BaW4O8(PO4)2 in I-42m, Eu on Ba's site; ML-r²SCAN with HSE06 band edges (remark: further charges may be stable); (+1/0) thermodynamic transition level above the valence band edge 1.0 eV
FeMn7O14 in P-1, #2, substitutional niobium impurity at the manganese site; ML-r²SCAN with HSE06 band edges (remark: further charges may be stable); (+1/0) thermodynamic transition level above the valence band edge 1.5 eV
Sr2Al6O11 in Pnnm, V on Al's site; ML-r²SCAN with HSE06 band edges (remark: further charges may be stable); (+1/0) thermodynamic transition level above the valence band edge 3.1 eV
BaMg5As4 in P-3m1, As vacancy; ML-DD-RSH-CAM (remark: further charges may be stable); (+1/0) thermodynamic transition level above the valence band edge 1.5 eV
Ga2ZnO4 in Imma, #74, substitutional chlorine impurity at the oxygen site; ML-r²SCAN with HSE06 band edges (remark: further charges may be stable); (+1/0) thermodynamic transition level above the valence band edge 3.4 eV
Bi2Sr2O5 in P21/m, #11, strontium on the bismuth site; ML-r²SCAN with HSE06 band edges (remark: further charges may be stable); (+1/0) thermodynamic transition level above the valence band edge 0.9 eV
Na3HfTe2As2AuO13 in P-1, #2, oxygen vacancy; ML-DD-RSH-CAM (remark: further charges may be stable); (+1/0) thermodynamic transition level above the valence band edge 2.6 eV
Sn4Rh2BaS6 in Pbca, #61, sulfur vacancy; ML-DD-RSH-CAM (remark: further charges may be stable); (+1/0) thermodynamic transition level above the valence band edge 0.6 eV
BiMg2CuSe4 in I-42m, #121, copper on the magnesium site; ML-DD-RSH-CAM (remark: further charges may be stable); (+1/0) thermodynamic transition level above the valence band edge 0.6 eV
SiAuSN in Cm, #8, interstitial hydrogen atom; ML-HSE (remark: further charges may be stable); (+1/0) thermodynamic transition level above the valence band edge 1.4 eV
SnBeAs2 in I-42d, #122, tin on the beryllium site; ML-HSE (remark: further charges may be stable); (+1/0) thermodynamic transition level above the valence band edge 1.3 eV
Ca2PdO4 in Pbam, Cl on O's site; ML-HSE (remark: further charges may be stable); (+1/0) thermodynamic transition level above the valence band edge 1.4 eV
Ga2O3 in C2/m, #12, interstitial hydrogen atom; ML-HSE (remark: further charges may be stable); (+1/0) thermodynamic transition level above the valence band edge 4.2 eV
BaSrGe in Pnma, #62, barium self-interstitial; ML-HSE (remark: further charges may be stable); (+1/0) thermodynamic transition level above the valence band edge 0.5 eV
Li6NCl3 in Ibca, Cl on N's site; ML-HSE (remark: further charges may be stable); (+1/0) thermodynamic transition level above the valence band edge 3.2 eV
MgZnSe2 in P-4m2, Ga on Zn's site; ML-r²SCAN with HSE06 band edges (remark: further charges may be stable); (+1/0) thermodynamic transition level above the valence band edge 2.8 eV
Bi2OS2 in P4/nmm, #129, substitutional hydrogen impurity at the sulfur site; ML-HSE (remark: further charges may be stable); (+1/0) thermodynamic transition level above the valence band edge 1.2 eV
CoH12C6SN6 in Cm, Se on C's site; ML-DD-RSH-CAM (remark: further charges may be stable); (+1/0) thermodynamic transition level above the valence band edge 2.0 eV
Al4BaO7 in Pnma, #62, substitutional europium impurity at the barium site; ML-r²SCAN with HSE06 band edges (remark: further charges may be stable); (+1/0) thermodynamic transition level above the valence band edge 2.4 eV
CdMg3S4 in P-4m2, #115, sulfur self-interstitial; ML-r²SCAN+rVV10 with HSE06 band edges (remark: further charges may be stable); (+1/0) thermodynamic transition level above the valence band edge 0.6 eV
B7GaP8 in Cmmm, #65, substitutional silicon impurity at the gallium site; ML-HSE (remark: further charges may be stable); (+1/0) thermodynamic transition level above the valence band edge 1.0 eV
TaRuSb in F-43m, Se on Sb's site; ML-HSE (remark: further charges may be stable); (+1/0) thermodynamic transition level above the valence band edge 1.3 eV
Pd2SiSe4 in I422, #97, substitutional strontium impurity at the palladium site; ML-HSE (remark: further charges may be stable); (+1/0) thermodynamic transition level above the valence band edge 0.3 eV
Ba3SrO4 in Cmmm, Cl on O's site; ML-HSE (remark: further charges may be stable); (+1/0) thermodynamic transition level above the valence band edge 3.4 eV
DySF in P4/nmm, S vacancy; ML-HSE (remark: further charges may be stable; 4f levels left out); (+1/0) thermodynamic transition level above the valence band edge 2.2 eV
BeGe2P2 in P-4m2, #115, beryllium self-interstitial; ML-HSE (remark: further charges may be stable); (+1/0) thermodynamic transition level above the valence band edge 0.9 eV
Au2O3 in Fdd2, #43, substitutional fluorine impurity at the oxygen site; ML-r²SCAN with HSE06 band edges (remark: further charges may be stable); (+1/0) thermodynamic transition level above the valence band edge 1.6 eV
HgMgSe2 in Pmn21, interstitial Mg; ML-r²SCAN+rVV10 with HSE06 band edges (remark: further charges may be stable); (+1/0) thermodynamic transition level above the valence band edge 1.4 eV
CaZn2N2 in P-3m1, Ca on Zn's site; ML-DD-RSH-CAM (remark: further charges may be stable); (+1/0) thermodynamic transition level above the valence band edge 0.0 eV
CsK2HoP2O8 in P-3m1, #164, substitutional zirconium impurity at the holmium site; ML-HSE (remark: further charges may be stable; 4f levels left out); (+1/0) thermodynamic transition level above the valence band edge 5.1 eV
RbKSn2Bi2 in P-1, Bi vacancy; ML-DD-RSH-CAM (remark: further charges may be stable); (+1/0) thermodynamic transition level above the valence band edge 0.3 eV
Sn2Mg2As3P in C2, #5, substitutional neodymium impurity at the magnesium site; ML-r²SCAN+rVV10 with HSE06 band edges (remark: further charges may be stable; 4f levels left out); (+1/0) thermodynamic transition level above the valence band edge 1.5 eV